These calculated values have been blurred a little, so none is exact

monoclinic HfO2, barium replacing a hafnium atom next to a Si_Hf substitution by approximate HSE06 (remark: the host may rearrange around Ba_Hf–Si_Hf(+1); a lower state of Ba_Hf–Si_Hf(+1) may be missing; the host may rearrange around Ba_Hf–Si_Hf(0)) → transition level below conduction band (+1/0) 4.95 eV